Surrogate-model predictions

ML-predicted r2SCAN+rVV10 run on NbB(001) [Cmcm]/Nb(110) [Im3̄m] stack finished: work of separation = 4.44 J/m²
ML-predicted r2SCAN+rVV10 run on Pm-3m LaZn(110) on P63/mmc Ti3AlC2(0001) finished: work of separation = 2.7 J/m²
ML-predicted r2SCAN+rVV10 run on Ir₄Si₅(001) [P2₁/m]/Ag₃Sn(100) [Pmmn] stack finished: work of separation = 2.16 J/m²
ML-predicted r2SCAN+rVV10 run on MnAs(101̄0) [P6₃/mmc]/SrWO₄(001) [I4₁/a] stack (remark: this method failed a lab check: work of separation) finished: work of separation = 0.47 J/m²
ML-predicted r2SCAN+rVV10 run on Au(110) [Fm3̄m]/CuI(101̄0) [P6₃mc] stack (remark: this method failed a lab check: work of separation) finished: work of separation = 1.1 J/m²
ML-predicted r2SCAN+rVV10 run on P-62m NaO(10-10) on R-3 Ba2BiSbO6(11-20) finished: work of separation = 1.34 J/m²
ML-predicted r2SCAN+rVV10 run on Ta₂C(011̄1) [P3̄m1]/PtGeSe(010) [Pca2₁] stack (remark: this method failed a lab check: work of separation) finished: work of separation = 2.04 J/m²
ML-predicted r2SCAN+rVV10 run on Pt-terminated PtCoO₂(0001)–Cr(110) interface (remark: this method has passed no lab check, and failed one on pairs that react) finished: work of separation = 6.51 J/m²